A fitted model's guesses for materials that may not exist:

Cd3SeTe2 (No. 9) was studied in ML-r2SCAN, where its cohesive energy equals 2.34 eV/atom.
Te2O4(P2O7) (No. 62) was studied in ML-r2SCAN, where its cohesive energy equals 4.36 eV/atom.
MoSi2O6 (No. 136) was studied in ML-r2SCAN, where its cohesive energy equals 6.15 eV/atom.
BaPd2GaAl (No. 129) was studied in ML-r2SCAN, where its cohesive energy equals 4.03 eV/atom.
Rb3BaSrPt4Bi (R3m) was studied in ML-r2SCAN+rVV10, where its cohesive energy equals 3.84 eV/atom.
Within ML-r2SCAN+rVV10, TbMg2Hg4Te5Se4 (No. 119) is found to have a cohesive energy of 2.81 eV/atom.
Within ML-r2SCAN+rVV10, C13H14ClAs3O3Pt (No. 2) is found to have a cohesive energy of 4.68 eV/atom.
Within ML-r2SCAN, Y3Fe3Al (No. 63) is found to have a cohesive energy of 4.36 eV/atom.